Surrogate-model predictions

- hcp Ru (space group P6$_3$/mmc, No. 194), selenium–vacancy pair moving on the ruthenium sublattice: surrogate r2SCAN migration barrier 2.06 eV
- diamond cubic Si, pair made of interstitial carbon and interstitial manganese ($\mathrm{C_{i}}$–$\mathrm{Mn_{i}}$): estimated HSE06 binding energy E$_b$ for E$_F$ at the CBM (energy released on pairing) 2.23 eV
- anatase (TiO$_2$), pair made of a hafnium-for-titanium substitution and an yttrium-for-titanium substitution ($\mathrm{Hf_{Ti}}$–$\mathrm{Y_{Ti}}$): ML-predicted HSE06 binding energy E$_b$ for $\mathrm{Hf_{Ti}}^{0}$ + $\mathrm{Y_{Ti}}^{+}$ -> ($\mathrm{Hf_{Ti}}$-$\mathrm{Y_{Ti}}$)$^{+}$ (energy released on pairing) -0.01 eV
- monoclinic ZrO$_2$ (space group P2$_1$/c, No. 14), migration of the chromium interstitial, charge state +2: surrogate r2SCAN migration barrier 2.57 eV
- wurtzite GaN (space group P63mc), Nb on Ga's site next to W on Ga's site: ML-estimated HSE06 binding energy E$_b$ for $\mathrm{Nb_{Ga}}^{0}$ + $\mathrm{W_{Ga}}^{+}$ -> ($\mathrm{Nb_{Ga}}$-$\mathrm{W_{Ga}}$)$^{+}$ (energy released on pairing) 0.55 eV
- β-Si$_3$N$_4$ (space group P6$_3$/m, No. 176), migration of the bromine interstitial, charge state +3: surrogate HSE06 migration barrier 0.76 eV
- sapphire (Al$_2$O$_3$), pair made of a chlorine-for-oxygen substitution and interstitial copper ($\mathrm{Cl_{O}}$–$\mathrm{Cu_{i}}$): estimated HSE06 (remark: shallow levels aren't counted) charge-state transition level (0/2−) referenced to the VBM 8 eV
- Ga2O3 (space group C2/m), Te migration by the interstitial mechanism, β-phase, charge 0: ML-predicted HSE06 migration barrier 0.49 eV
- alpha-SnO (space group P4/nmm, No. 129), pair made of interstitial cobalt and interstitial iron ($\mathrm{Co_{i}}$–$\mathrm{Fe_{i}}$): ML-HSE06 binding energy E$_b$ for $\mathrm{Co_{i}}^{+}$ + $\mathrm{Fe_{i}}^{2+}$ -> ($\mathrm{Co_{i}}$-$\mathrm{Fe_{i}}$)$^{3+}$ (energy released on pairing) -0.2 eV
- HfO2 (space group P21/c), Se migration by the vacancy mechanism, monoclinic, on O's site, paired with a vacancy of O, charge -2: ML-estimated r2SCAN migration barrier 3.51 eV
- bixbyite In$_2$O$_3$, pair made of a germanium-for-indium substitution and interstitial nitrogen ($\mathrm{Ge_{In}}$–$\mathrm{N_{i}}$): ML-HSE06 (remark: shallow levels aren't counted) charge-state transition level (2+/+) referenced to the VBM 1.64 eV
- zinc blende SiC, pair made of an aluminum-for-carbon substitution and a chlorine-for-carbon substitution ($\mathrm{Al_{C}}$–$\mathrm{Cl_{C}}$): ML-estimated HSE06 binding energy E$_b$ for E$_F$ at the CBM (energy released on pairing) 0.79 eV
- A-La$_2$O$_3$, pair made of interstitial potassium and interstitial nitrogen ($\mathrm{K_{i}}$–$\mathrm{N_{i}}$): estimated HSE06 (remark: shallow levels aren't counted) charge-state transition level (4+/3+) referenced to the VBM 1.12 eV
- alpha-quartz SiO$_2$, pair made of a beryllium-for-silicon substitution and a copper-for-silicon substitution ($\mathrm{Be_{Si}}$–$\mathrm{Cu_{Si}}$): ML-predicted HSE06 (remark: shallow levels aren't counted) charge-state transition level (2−/3−) under the CBM 3.35 eV
- hexagonal BN, pair made of a gallium-for-boron substitution and an yttrium-for-boron substitution ($\mathrm{Ga_{B}}$–$\mathrm{Y_{B}}$): estimated HSE06 (remark: shallow levels aren't counted) charge-state transition level (+/0) referenced to the VBM 1.28 eV
- rutile GeO2 (space group P42/mnm), Ga on Ge's site next to O on Ge's site: ML-HSE06 (remark: shallow levels aren't counted) charge-state transition level (+/0) referenced to the VBM 1.28 eV
- diamond-cubic Ge (space group Fd$\bar{3}$m, No. 227), pair made of gallium on a lattice site and zinc on a lattice site ($\mathrm{Ga_{Ge}}$–$\mathrm{Zn_{Ge}}$): ML-HSE06 binding energy E$_b$ for $\mathrm{Ga_{Ge}}^{-}$ + $\mathrm{Zn_{Ge}}^{2-}$ + h⁺ -> ($\mathrm{Ga_{Ge}}$-$\mathrm{Zn_{Ge}}$)$^{2-}$ (energy released on pairing) -0.38 eV
- InGaZnO4 (space group P2/m), Al on Zn's site next to Mn on In's site, an ordered alloy: ML-predicted HSE06 binding energy E$_b$ for $\mathrm{Al_{Zn}}^{+}$ + $\mathrm{Mn_{In}}^{+}$ -> ($\mathrm{Al_{Zn}}$-$\mathrm{Mn_{In}}$)$^{2+}$ (energy released on pairing) -0.27 eV
- zinc blende GaAs, pair made of a lutetium-for-gallium substitution and interstitial fluorine ($\mathrm{Lu_{Ga}}$–$\mathrm{F_{i}}$): surrogate HSE06 binding energy E$_b$ for $\mathrm{Lu_{Ga}}^{0}$ + $\mathrm{F_{i}}^{+}$ -> ($\mathrm{Lu_{Ga}}$-$\mathrm{F_{i}}$)$^{+}$ (energy released on pairing) 0.37 eV
- B4 ZnO, pair made of a sulfur-for-oxygen substitution and an yttrium-for-zinc substitution ($\mathrm{S_{O}}$–$\mathrm{Y_{Zn}}$): ML-HSE06 binding energy E$_b$ for $\mathrm{S_{O}}^{0}$ + $\mathrm{Y_{Zn}}^{+}$ -> ($\mathrm{S_{O}}$-$\mathrm{Y_{Zn}}$)$^{+}$ (energy released on pairing) -0.18 eV
- CaF2 (space group Fm-3m), In on Ca's site next to Y on Ca's site: estimated HSE06 (remark: shallow levels aren't counted) charge-state transition level (2+/0) referenced to the VBM 7.2 eV
- molybdenite (MoS$_2$) (space group P6$_3$/mmc, No. 194), pair made of interstitial chlorine and the sulfur self-interstitial ($\mathrm{Cl_{i}}$–$\mathrm{S_{i}}$): ML-estimated HSE06 binding energy E$_b$ for $\mathrm{Cl_{i}}^{+}$ + $\mathrm{S_{i}}^{0}$ -> ($\mathrm{Cl_{i}}$-$\mathrm{S_{i}}$)$^{+}$ (energy released on pairing) 0.81 eV
- AlN (space group P63mc), Mn migration by the vacancy mechanism, wurtzite, on Al's site, paired with a vacancy of Al, charge -3: ML-r2SCAN migration barrier 2.38 eV
- ZnSe (space group F-43m), Te migration by the vacancy mechanism, zinc-blende, on Se's site, paired with a vacancy of Se, charge -2: ML-predicted r2SCAN migration barrier 2.69 eV